Estimates only: a machine-learned model predicted what each named method would give, and no value below is a calculation or measurement. Some random noise has been added.

Note that the ML-predicted r2SCAN dopant segregation energy (positive if the dopant prefers the semiconductor interior to every interface site) for substitutional Mg at the Si(110) face beneath a layer of RhSi (remark: an idealized interface) is -2.8 eV.
For Pt(001) on rutile-type RuO2(101) with 9.6e14 atoms/cm² of S between them (remark: this method has passed no lab check, and failed one on pairs that react), the interfacial work of separation at the ML-predicted r2SCAN+rVV10 level of theory is about 0.5 J/m².
For the dopant-decorated vacancy InSn2V in silicon, we find the ML-predicted HSE06 total binding energy (fully separated minus clustered, neutral charge states throughout) to be 3.7 eV.
The ML-predicted r2SCAN result for the work of separation of the In(101)/V-ended VB2(0001) (aluminium diboride structure) interface with 13.0 H atoms per square nanometre (remark: not checked against measurements) is 0.4 J/m2.
